Rough figures, taken from calculations and perturbed at random

compound	case	method	remark	result
beta-Si3N4	first-neighbour pair formed by the P_Si substitutional defect and the Ti-on-Si substitution	approximate HSE06	-	binding energy of the neutral pair 2.59 eV
bixbyite In2O3	substitutional N on the O sublattice next to Si in place of one In atom	approximate HSE06	the host may rearrange around N_O–Si_In(+2)	binding energy of the pair in charge state +2 0.82 eV
4H-SiC	nearest-neighbor pair of substitutional Ti on the Si sublattice and a Be atom occupying a Si site	approximate HSE06	-	binding energy (Fermi level at the conduction band's bottom) -0.07 eV
hafnon (HfSiO4)	nearest-neighbour configuration of Al occupying one Si site and the Si-on-Hf substitution	approximate HSE06	Al_Si–Si_Hf can rearrange into a lower defect	complex binding energy, Al_Si(-1) + Si_Hf(-2) → Al_Si–Si_Hf(-3) -0.12 eV